crystal	symmetry	theory	remark	theoretical minimum κ_L [W/m·K]
Cu₂AuSn	Fm3̄m, No. 225	ML-r²SCAN	probably metallic, and in good metals electrons carry most of the heat	0.526
Mn6NbTe2	P4/nbm	ML-r²SCAN	probably metallic, and in good metals electrons carry most of the heat	0.578
Ba2Zn7Ti	P-4m2	ML-r²SCAN	probably metallic, and in good metals electrons carry most of the heat	0.512
YScPb₂O₇	P1̄, No. 2	ML-r²SCAN	-	1.11
Tm₂In	Pmmn, No. 59	ML-r²SCAN	probably metallic, and in good metals electrons carry most of the heat	0.438
YZnSn₂	Pbcm, No. 57	ML-r²SCAN	probably metallic, and in good metals electrons carry most of the heat	0.579
Sr₂Ir₄Zn₃La	P4̄m2, No. 115	ML-r²SCAN	probably metallic, and in good metals electrons carry most of the heat	0.521
NbRu3	R-3m	ML-r²SCAN	probably metallic, and in good metals electrons carry most of the heat	1.16
Y₃Ga₄Si₂	P6̄2m, No. 189	ML-r²SCAN	probably metallic, and in good metals electrons carry most of the heat	0.814
MgGeTe	P21/m	ML-r2SCAN+rVV10	-	0.483
Er4ZnIn3	P4/mmm	ML-r²SCAN	probably metallic, and in good metals electrons carry most of the heat	0.479
Sc₂PtIn₈	P4/mmm, No. 123	ML-r²SCAN	probably metallic, and in good metals electrons carry most of the heat	0.498
LaZn₂InNi	I4̄m2, No. 119	ML-r²SCAN	probably metallic, and in good metals electrons carry most of the heat	0.569
KCu₂VS₄	Ama2, No. 40	ML-r2SCAN+rVV10	-	0.534
InGa₂VO₆	P1̄, No. 2	ML-r2SCAN+U	-	1.46
Sr2TlRuO6	P21/c	ML-r²SCAN	-	1.09